Rough figures, taken from calculations and perturbed at random.

Density functional theory with approximate hybrid DFT (HSE06) puts the metastable transition level (+5/+4) below E_c for Ge replacing Zr paired with Cl replacing O in baddeleyite (ZrO2) (remark: Cl_O–Ge_Zr(+5) may not be converged; the host may rearrange around Cl_O–Ge_Zr(+5)) at 4.72 eV.
Density functional theory with approximate hybrid DFT (HSE06) puts the metastable acceptor level (0/-1) below E_c for the H interstitial paired with a vacancy on the Hf sublattice in hafnon (HfSiO4) at 5.77 eV.
Approximate hybrid DFT (HSE06) predicts the metastable transition level (+7/+6) below E_c for Ti replacing Al paired with C replacing O in α-Al2O3 (remark: C_O–Ti_Al(+7) may not be converged; the host may rearrange around C_O–Ti_Al(+7)) to be about 6.75 eV.
The metastable double acceptor level (-1/-2) below E_c obtained with approximate hybrid DFT (HSE06) for C on O's site next to Hf on Zr's site in monoclinic ZrO2 (P21/c) is about 2.8 eV.
This section concerns the H interstitial paired with Mg replacing Ti in tetragonal SrTiO3 (remark: sensitive to the host's soft mode; the perfect host can distort, which the reference lacks; the host may rearrange around Mg_Ti–H_i(+1)), whose metastable donor level (+1/0) below E_c in approximate hybrid DFT (HSE06) is 2.5 eV.
With the approximate hybrid DFT (HSE06) functional, the metastable triple donor level (+3/+2) below E_c for the O self-interstitial paired with W replacing In in cubic In2O3 works out to 1.3 eV.
Density functional theory with approximate hybrid DFT (HSE06) puts the metastable double donor level (+2/+1) below E_c for a vacancy on the O sublattice paired with Sr replacing Hf in m-HfO2 (remark: the host may rearrange around Sr_Hf–v_O(+2); a lower state of Sr_Hf–v_O(+2) may be missing) at 4.75 eV.
For the metastable double donor level (+2/+1) below E_c for Ti replacing Hf paired with S replacing O in monoclinic HfO2, the approximate hybrid DFT (HSE06) value is about 2.63 eV.
The metastable donor level (+1/0) below E_c that approximate hybrid DFT (HSE06) assigns to S replacing O paired with Mg replacing Ga in monoclinic Ga2O3 is 1.60 eV.
The metastable transition level (+7/+6) below E_c for the H interstitial paired with C replacing O in monoclinic HfO2 (remark: C_O–H_i(+7) may not be converged), according to approximate hybrid DFT (HSE06), is about 3.6 eV.
For a system consisting of P on Te's site next to a vacancy of Zn in ZnTe (F-43m) (remark: the host may rearrange around P_Te–v_Zn(+1); P_Te–v_Zn can rearrange into a lower defect), the approximate hybrid DFT (HSE06) metastable donor level (+1/0) below E_c is about 1.94 eV.
With approximate hybrid DFT (HSE06), the metastable double donor level (+2/+1) below E_c for C replacing O paired with C replacing Al in sapphire (Al2O3) (remark: a level of C_Al–C_O may be missing) is about 5.67 eV.
The short answer is that the approximate hybrid DFT (HSE06) metastable double donor level (+2/+1) below E_c for a vacancy on the Zn sublattice paired with S replacing O in B4 ZnO (remark: S_O–v_Zn can rearrange into a lower defect) is 2.55 eV.
Within the approximate hybrid DFT (HSE06) approximation, the metastable double acceptor level (-1/-2) below E_c for a vacancy on the Ti sublattice in anatase TiO2 (I41/amd) takes the value 1.4 eV.
Here the metastable transition level (+7/+6) below E_c for Ti replacing Al paired with C replacing O in α-Al2O3 (R-3c) (remark: C_O–Ti_Al(+7) may not be converged; the host may rearrange around C_O–Ti_Al(+7)) is given by approximate hybrid DFT (HSE06) as 7.47 eV.
As for the O interstitial paired with P replacing Si in 4H-SiC, the metastable donor level (+1/0) below E_c with approximate hybrid DFT (HSE06) comes out at about 0.37 eV.
Within the approximate hybrid DFT (HSE06) approximation, the metastable acceptor level (0/-1) below E_c for a vacancy on the Ti sublattice in anatase TiO2 (remark: the host may rearrange around v_Ti(0)) takes the value 1.50 eV.
Turning to Al on B's site next to N on B's site in h-BN (P63/mmc), the approximate hybrid DFT (HSE06) metastable acceptor level (0/-1) below E_c amounts to about 0.0 eV.
